Surrogate-model predictions

ferroelectric orthorhombic hafnium oxide, complex of substitutional Sn on the Hf site and an O interstitial by surrogate HSE06 → association energy for ($\mathrm{Sn_{Hf}}$-$\mathrm{O_{i}}$)′′′′ formed from $\mathrm{Sn_{Hf}}$′′ + $\mathrm{O_{i}}$′′ (positive means attraction) 0.24 eV
4H-silicon carbide, complex of substitutional P on the Si site and substitutional W on the Si site by ML-HSE06 → association energy for p-type limit, E$_F$ = E$_v$ (positive means attraction) -0.94 eV